bixbyite gadolinium sesquioxide, O vacancy hopping, ion charge: -2, path: the easiest
functional: ML-HSE06 on a learned potential's paths
migration energy: 0.89 eV

ZrSi2-type titanium digermanide, Ge vacancy hopping, path: the easiest
functional: ML-r2SCAN on a learned potential's paths
migration energy: 0.28 eV

Ru2Pd3Sb5 [P21/c], Sb migration by the vacancy mechanism, path: the easiest
functional: ML-r2SCAN+rVV10 on a learned potential's paths
migration energy: 1.26 eV

ZnCu2O4 [I4_1/a], Zn vacancy hopping, ion charge: 2, path: the easiest
functional: ML-r2SCAN on a learned potential's paths
migration energy: 1.06 eV

YSb5O14 [P21], O migration by the vacancy mechanism, charge: -2, path: the easiest
functional: ML-HSE06 on a learned potential's paths
migration energy: 1.13 eV

Y2S3 (diyttrium trisulfide) [Fddd], interstitial Y (Y_{i}) diffusion, ion charge: 3, path: the easiest
functional: ML-r2SCAN on a learned potential's paths
migration energy: 2.20 eV

BaHgHf2S6 [I4mm], S migration by the vacancy mechanism, charge: -2, path: the easiest
functional: ML-HSE06 on a learned potential's paths
migration energy: 0.79 eV

YCuIn2 [Cmcm], Y migration by the vacancy mechanism, path: the easiest
functional: ML-r2SCAN on a learned potential's paths
migration energy: 1.98 eV

Ag2HgSiS4 [Pmn21], Ag migration by the interstitial mechanism, charge: 1, path: the easiest
functional: ML-r2SCAN+rVV10 on a learned potential's paths
migration energy: 0.17 eV

Sc6AgC3 [P2_1/m], Ag vacancy hopping, path: the easiest
functional: ML-r2SCAN on a learned potential's paths
migration energy: 1.17 eV

Ni5AlTe2 [I4/mmm], Ni migration by the vacancy mechanism, charge: 3, path: the easiest
functional: ML-r2SCAN+rVV10 on a learned potential's paths
migration energy: 1.27 eV

Ba2Ga3Si [Fmmm], interstitial Ga (Ga_{i}) diffusion, path: the easiest
functional: ML-r2SCAN on a learned potential's paths
migration energy: 0.60 eV

BaPdSn2 [R-3m], Ba vacancy hopping, path: the easiest
functional: ML-r2SCAN on a learned potential's paths
migration energy: 1.52 eV

La2O3 (lanthanum sesquioxide) [P-3m1], O vacancy hopping, ion charge: -2, path: the easiest
functional: ML-r2SCAN on a learned potential's paths
migration energy: 0.48 eV

V2S [P-31m], V migration by the vacancy mechanism, path: the easiest
functional: ML-r2SCAN on a learned potential's paths
migration energy: 1.64 eV

Bi2TeS2 [Immm], interstitial Bi (Bi_{i}) diffusion, ion charge: 3, path: the easiest
functional: ML-r2SCAN+rVV10 on a learned potential's paths
migration energy: 0.65 eV